junction between BaSn₀.₂₅Ti₀.₇₅O₃ and SrTiO₃, pseudomorphic on GdScO₃(001) | an ML model of a dielectric-dependent hybrid + spin-orbit coupling (remark: this method failed a lab check) | CBO (SrTiO₃ relative to BaSn₀.₂₅Ti₀.₇₅O₃) 0.16 eV
junction between Ba₀.₅Sr₀.₅HfO₃ and KTa₀.₂₅Sb₀.₇₅O₃, pseudomorphic on BaZr₀.₅Ti₀.₅O₃(001) | an ML model of a dielectric-dependent hybrid + spin-orbit coupling (remark: this method failed a lab check) | CBO (KTa₀.₂₅Sb₀.₇₅O₃ relative to Ba₀.₅Sr₀.₅HfO₃) -3.48 eV
junction between β-Al₀.₂₅In₀.₂₅Ga₁.₅O₃ and β-Al₀.₇₅Ga₁.₂₅O₃, pseudomorphic on β-Al₀.₂₅Ga₁.₇₅O₃(2̄01) | an ML model of a dielectric-dependent hybrid + spin-orbit coupling (remark: this method failed a lab check) | CBO (β-Al₀.₇₅Ga₁.₂₅O₃ relative to β-Al₀.₂₅In₀.₂₅Ga₁.₅O₃) 0.50 eV
junction between SrZr₀.₂₅Sn₀.₇₅O₃ and K₀.₅Ag₀.₅TaO₃, pseudomorphic on KTaO₃(001) | an ML model of a dielectric-dependent hybrid + spin-orbit coupling (remark: this method failed a lab check) | CBO (K₀.₅Ag₀.₅TaO₃ relative to SrZr₀.₂₅Sn₀.₇₅O₃) -1.26 eV
LaGaO3/AgTa0.25Sb0.75O3 on KTa0.75Sb0.25O3(001) | an ML model of a dielectric-dependent hybrid + spin-orbit coupling (remark: this method failed a lab check) | CBO (AgTa₀.₂₅Sb₀.₇₅O₃ relative to LaGaO₃) -3.02 eV
junction between β-In₀.₂₅Ga₁.₇₅O₃ and β-Al₀.₂₅In₀.₂₅Ga₁.₅O₃, pseudomorphic on β-Al₀.₅Ga₁.₅O₃(010) | an ML model of a dielectric-dependent hybrid + spin-orbit coupling (remark: this method failed a lab check) | CBO (β-Al₀.₂₅In₀.₂₅Ga₁.₅O₃ relative to β-In₀.₂₅Ga₁.₇₅O₃) 0.23 eV
KTa0.25Nb0.75O3/La0.5Bi0.5ScO3 on SrTiO3(001) | an ML model of a dielectric-dependent hybrid + spin-orbit coupling (remark: this method failed a lab check) | CBO (La₀.₅Bi₀.₅ScO₃ relative to KTa₀.₂₅Nb₀.₇₅O₃) 1.68 eV
BaTiO3/Ca0.5Pb0.5SnO3 on LSAT(001) | an ML model of a dielectric-dependent hybrid + spin-orbit coupling (remark: this method failed a lab check) | CBO (Ca₀.₅Pb₀.₅SnO₃ relative to BaTiO₃) 0.94 eV
junction between LaGaO₃ and AgTa₀.₂₅Nb₀.₇₅O₃, pseudomorphic on K₀.₅Na₀.₅NbO₃(001) | an ML model of a dielectric-dependent hybrid + spin-orbit coupling (remark: this method failed a lab check) | CBO (AgTa₀.₂₅Nb₀.₇₅O₃ relative to LaGaO₃) -2.47 eV
SrSnO3/SrHfO3 on GdScO3(001) | an ML model of a dielectric-dependent hybrid + spin-orbit coupling (remark: this method failed a lab check) | CBO (SrHfO₃ relative to SrSnO₃) 2.11 eV
SrHf0.5Ti0.5O3/BaTiO3 on PrScO3(001) | an ML model of a dielectric-dependent hybrid + spin-orbit coupling (remark: this method failed a lab check) | CBO (BaTiO₃ relative to SrHf₀.₅Ti₀.₅O₃) -1.02 eV
junction between β-Al₀.₂₅Ga₁.₇₅O₃ and β-In₀.₅Ga₁.₅O₃, pseudomorphic on β-In₀.₅Ga₁.₅O₃(001) | an ML model of a dielectric-dependent hybrid + spin-orbit coupling (remark: this method failed a lab check) | CBO (β-In₀.₅Ga₁.₅O₃ relative to β-Al₀.₂₅Ga₁.₇₅O₃) -0.34 eV
junction between PbHfO₃ and SrTiO₃, pseudomorphic on SrTiO₃(001) | an ML model of a dielectric-dependent hybrid + spin-orbit coupling (remark: this method failed a lab check) | CBO (SrTiO₃ relative to PbHfO₃) -0.28 eV
junction between BaTi₀.₇₅Ge₀.₂₅O₃ and KTa₀.₅Nb₀.₅O₃, pseudomorphic on SrGeO₃(001) | an ML model of a dielectric-dependent hybrid + spin-orbit coupling (remark: this method failed a lab check) | CBO (KTa₀.₅Nb₀.₅O₃ relative to BaTi₀.₇₅Ge₀.₂₅O₃) -0.40 eV
junction between KNb₀.₅Sb₀.₅O₃ and CaZrO₃, pseudomorphic on YInO₃(001) | an ML model of a dielectric-dependent hybrid + spin-orbit coupling (remark: this method failed a lab check) | CBO (CaZrO₃ relative to KNb₀.₅Sb₀.₅O₃) 1.73 eV
junction between SrZrO₃ and CaZr₀.₅Sn₀.₅O₃, pseudomorphic on SrTiO₃(001) | an ML model of a dielectric-dependent hybrid + spin-orbit coupling (remark: this method failed a lab check) | CBO (CaZr₀.₅Sn₀.₅O₃ relative to SrZrO₃) 0.75 eV